Estimates, from a fitted model

For each compound: ML-estimated C_33 [GPa]; ML-estimated highest phonon frequency [meV]
Mg0.982Cu0.018O2H2: 50.1, 511
LaAl4V2Bi3O17: 163, 121
Li0.25Ti0.75C6: 176, 190
W3CO11: 111, 193
Mg3Zr2BaF16: 111, 79.2
ZnSiF6: 107, 92.6
O12Tl6W: 212, 94.3
tetragonal GdAg3F6 (No. 139): 81, 58.2